amorphous Co65P27B8 was studied in ML-r²SCAN (remark: a learned potential made the glass), where its per-atom formation energy equals -0.20 eV/atom.